Estimates, from a fitted model

For each compound: ML-estimated shear modulus [GPa]; ML-estimated melting point [K]; ML-estimated volume per atom [Å^3]
Mg₂Si₀.₃₇₄Ge₀.₀₆₆Sn₀.₅₅Bi₀.₀₁ is 38, 1157, 23.8
Bi₀.₈As₀.₂ is 15, 583, 32.3
In₀.₇₄Mo₀.₂₆ (space group Fm3̄m, no. 225) is 52, 1238, 21.0
Ti3Al1.1N0.18C1.62 is 120, 2345, 13.07
Fe2PbBr8 is 6.8, 562, 31.0
Y₂Co₄Si₄O₁₅ is 59, 1692, 11.52
TiCuGe is 67, 1539, 14.55
Lu₃V₄Fe₃O₁₉ is 49, 1609, 12.67
Ir0.95Fe0.05 is 200, 2441, 14.14
Ge₀.₇Pt₀.₃F₄ is 18, 535, 12.67
Cu2Si3Sn4 is 33, 681, 21.1
HoTiV is 29, 1422, 20.4
LaTi₅ is 32, 1499, 20.6
Cu0.16Te0.84 is 16, 650, 29.8
Al₀.₈Fe₀.₂Co₆.₁₂W₀.₈₈ is 100, 1565, 11.51
Ba0.92Ni4Sb5.94Sn6.06 is 45, 1069, 23.2
NdSbSi is 45, 1632, 24.5
Al₀.₇₂In₀.₀₈Co₆.₃₂W₀.₈₈ is 100, 1519, 11.64
Sr₂Pr₂SiO₇ is 58, 2045, 14.42
CeCu₂.₂SiGe is 60, 1521, 17.02
Co₂GaB₂ is 110, 1415, 9.23
VS₅ is 11, 683, 21.1
Nb2AlO2 is 110, 1970, 12.55
KPd3F7 is 20, 1008, 14.54
Hf₀.₉₆Zr₀.₀₄N₀.₉₃₅ is 170, 3568, 11.63
CsFeCr2O8 is 18, 1070, 16.95
CaMg(GeO₃)₂ is 62, 1675, 11.73
Ti3InC2 is 120, 2298, 13.37
LaYbCd3S6 is 25, 1583, 23.7
Br₂O₅ is 11, 378, 15.94
Ti₆MnSiC₄ (space group P6₃/mmc, no. 194) is 130, 2418, 11.88
La5Mg2Sn4 is 31, 1634, 30.6